Output of a DFT surrogate (not simulated directly).

C12H11ClN4O4 (P-1) by ML-r2SCAN+rVV10 => valence-band hole effective mass 9.5 m0
In0.6875Ga0.3125As/MgS on GaAs(001) by ML-HSE06 + SOC (remark: this method failed a lab check) => Ev(first layer) - Ev(second layer) 2.54 eV
Cu2O2Sr (I41/amd), nitrogen incorporated on the oxygen sublattice (NO) by ML-r2SCAN with HSE06 band edges (remark: further charges may be stable) => E(0/-) - E_VBM 1.35 eV
GaGeSe (P63mc) by ML-HSE06 => predicted band gap 1.13 eV
GaO6Y3 (Ia-3), gallium self-interstitial (Ga_{i}) by ML-r2SCAN with HSE06 band edges (remark: further charges may be stable) => E(+/0) - E_VBM 3.61 eV
glassy Ge0.16Te0.15Se0.69 by ML-r2SCAN+rVV10 (remark: a learned potential made the glass) => mass per unit volume 4.47 g cm⁻³
BeIrSbTe2 (Pca21) by ML-r2SCAN+rVV10 => predicted band gap 1.07 eV
As2BiGaO6 (R-3), (5-4-13)-oriented surface by ML-r2SCAN => valence band maximum below the vacuum level 5.87 eV